Estimates, from a fitted model

For each compound: ML-estimated room-temperature thermal conductivity [W/m·K]; ML-estimated atomic volume Ω [Å³]
Ce2 O11 Se4, 1.71 15.45
ordered K₀.₅Rb₀.₅Br, 2.06 38.7
Ge2 In1 K1 O6 [P4mm], 3.73 14.11
SbS₀.₆O₀.₄I, 0.84 28.8
Eu1 Mg5 Sb4, 2.41 28.3
Ag3 Bi1 S3, 0.284 22.1
Ag3SnSb7, 7.7 26.7
As2 Cr3, 3.17 14.56
iron(III) selenide, 3.04 18.20
Yb0.3Gd0.7P, 3.64 23.0
CdSnSr₀.₀₅As₁.₉₅, 4.39 27.9
MgZr0.08Ti0.92O3, 4.58 10.23
TiGa₀.₂₉Si₁.₇₁, 24.3 14.46
Ga2 O5 Si1, 6.5 11.00
cadmium tin nitride, 29.4 15.05
As2 Nd1 Ni4, 9.2 14.61
Gd4Co4Sb, 6.1 20.6
C₀.₉₆N₀.₀₄, 108 8.88
TlBiO2, 1.86 19.65
Co2 Li3 O6 P1, 2.87 10.11
Fe₀.₈Sc₀.₂C₀.₉₆₉, 11.9 9.33
Sr5BeSn3As8, 1.05 27.2
Bi1 Co1 Ta1, 6.6 18.41
W₅.₄Mo₁₂.₆O₄₉, 5.8 14.23
O2 Pd1 Sr1, 4.96 14.31
V4.85La0.15Se4, 3.17 16.81
Cu₀.₅₅Ag₀.₄In₀.₂₅Al₀.₇₅Te₂ [I4̄2d], 1.23 28.8
Ga13 Se21 Tl3, 0.79 25.9
N1 Sb1 Sc1, 16.0 17.86
ZnSnP₀.₂₉As₁.₇₁, 2.48 24.7
palladium(I) oxide, 11.9 12.75
Ir1 Ni1 Zr1 [F4̄3m], 10.2 15.30